Surrogate-model predictions

| compound | symmetry | system | theory | migration barrier [eV] |
|---|---|---|---|---|
| WS2 | P63/mmc | Cl migration by the interstitial mechanism, bulk 2H, charge -1 | surrogate r2SCAN meta-GGA | 0.92 |
| rock-salt zirconium mononitride | - | diffusion of the Bi(Zr)-Va(Zr) complex | ML-estimated r2SCAN meta-GGA | 3.87 |
| ordered zinc-blende SiGe | - | interstitial vanadium diffusion, net charge 0 | ML-estimated r2SCAN meta-GGA | 1.41 |
| HfO2 | P21/c | Mn migration by the interstitial mechanism, monoclinic, charge +1 | estimated r2SCAN meta-GGA | 3.08 |
| tetragonal stannous oxide | - | interstitial antimony diffusion, net charge +5 | ML-r2SCAN meta-GGA | 1.49 |
| WSe2 | P63/mmc | Ca migration by the interstitial mechanism, bulk 2H, charge +2 | ML-predicted r2SCAN meta-GGA | 1.5 |
| wurtzite gallium(III) nitride | - | interstitial boron diffusion, singly negative | ML-predicted HSE06 hybrid DFT | 1.74 |
| wurtzite aluminum nitride | - | interstitial arsenic diffusion, triply positive | ML-r2SCAN meta-GGA | 1.63 |
| zinc-blende ZnTe | - | interstitial antimony diffusion, triply positive | ML-predicted r2SCAN meta-GGA | 1.09 |
| rock-salt magnesia | - | diffusion of the Se(O)-Va(O) complex, net charge 0 | surrogate r2SCAN meta-GGA | 4.88 |
| wurtzite zinc(II) oxide | - | interstitial hydrogen diffusion, singly negative | ML-estimated HSE06 hybrid DFT | 1.12 |
| orthorhombic nickel monosilicide | - | diffusion of the Ru(Si)-Va(Si) complex | estimated r2SCAN meta-GGA | 1.72 |